Approximate values from a learned model:

trigonal Zn4BaS5 (space group P3m1, No. 156)
functional: ML-r²SCAN
electron Fröhlich parameter αe: 0.99

Cu2GaLaTe4 (space group I-42m)
functional: ML-r²SCAN+rVV10 and r²SCAN
electron Fröhlich parameter αe: 0.316

Sr2WMoO8 (space group I-4)
functional: ML-r²SCAN
electron Fröhlich parameter αe: 6.2

tetragonal Ga2SeS2 (space group I41md, No. 109)
functional: ML-r²SCAN
electron Fröhlich parameter αe: 0.82

hexagonal ZnK6Se4 (space group P63mc, No. 186)
functional: ML-r²SCAN
electron Fröhlich parameter αe: 1.77

trigonal Mn3Se2S (space group P-3m1, No. 164)
functional: ML-r²SCAN
electron Fröhlich parameter αe: 1.45

Ag3CuSe2 (space group Ibam)
functional: ML-r²SCAN
electron Fröhlich parameter αe: 0.62

triclinic AgEr20Li3Te16Se16 (space group P-1, No. 2)
functional: ML-r²SCAN+rVV10 and r²SCAN
electron Fröhlich parameter αe: 1.47

monoclinic YLi6NaSi2O9 (space group C2/c, No. 15)
functional: ML-r²SCAN
electron Fröhlich parameter αe: 2.66

monoclinic In9TaY2O19 (space group C2/c, No. 15)
functional: ML-r²SCAN
electron Fröhlich parameter αe: 1.39

monoclinic NF3·HF (space group Cm, No. 8)
functional: ML-r²SCAN+rVV10 and r²SCAN
electron Fröhlich parameter αe: 5.9

triclinic Nb3K2SbO11 (space group P-1, No. 2)
functional: ML-r²SCAN+rVV10 and r²SCAN
electron Fröhlich parameter αe: 4.4

rhombohedral Y2SSe2 (space group R-3m, No. 166)
functional: ML-r²SCAN+rVV10 and r²SCAN
electron Fröhlich parameter αe: 1.67

monoclinic LuZrO3F (space group P21/m, No. 11)
functional: ML-r²SCAN
electron Fröhlich parameter αe: 4.1

C2Pt2O4Mg (space group P212121)
functional: ML-r²SCAN+rVV10 and r²SCAN
electron Fröhlich parameter αe: 2.41

monoclinic Ag3KS2 (space group C2/m, No. 12)
functional: ML-r²SCAN
electron Fröhlich parameter αe: 1.05

monoclinic Bi2O6S (space group C2/c, No. 15)
functional: ML-r²SCAN
electron Fröhlich parameter αe: 2.59

SrNiIrO6 (space group P312)
functional: ML-r²SCAN+U
electron Fröhlich parameter αe: 2.87

monoclinic Mg2Si2As3P (space group C2, No. 5)
functional: ML-r²SCAN
electron Fröhlich parameter αe: 0.240

Sr2NBr (space group R-3m)
functional: ML-r²SCAN
electron Fröhlich parameter αe: 1.97

orthorhombic AlLaSr2Se5 (space group Cmc21, No. 36)
functional: ML-r²SCAN
electron Fröhlich parameter αe: 1.84

SrMgO2 (space group P4/nmm)
functional: ML-r²SCAN
electron Fröhlich parameter αe: 2.54

orthorhombic BiLaO3 (space group Pnma, No. 62)
functional: ML-r²SCAN
electron Fröhlich parameter αe: 2.90

cubic AlTaFe2 (space group Fm-3m, No. 225)
functional: ML-r²SCAN
electron Fröhlich parameter αe: 0.231

monoclinic CaSi2O5 (space group C2/c, No. 15)
functional: ML-r²SCAN
electron Fröhlich parameter αe: 2.01

tetragonal InCuTeS (space group I-4, No. 82)
functional: ML-r²SCAN
electron Fröhlich parameter αe: 0.132

triclinic Al3MgH6Cl11 (space group P-1, No. 2)
functional: ML-r²SCAN+rVV10 and r²SCAN
electron Fröhlich parameter αe: 2.96

YBeSi2BiO8 (space group P63)
functional: ML-r²SCAN
electron Fröhlich parameter αe: 4.0

cubic MoZrSn6S8 (space group F-43m, No. 216)
functional: ML-r²SCAN
electron Fröhlich parameter αe: 0.84

tetragonal BiSnO2F (space group I-4m2, No. 119)
functional: ML-r²SCAN
electron Fröhlich parameter αe: 2.01

orthorhombic GaNaK2As2 (space group Ibam, No. 72)
functional: ML-r²SCAN+rVV10 and r²SCAN
electron Fröhlich parameter αe: 0.73

monoclinic Mg7Zr8O24 (space group C2/m, No. 12)
functional: ML-r²SCAN
electron Fröhlich parameter αe: 6.3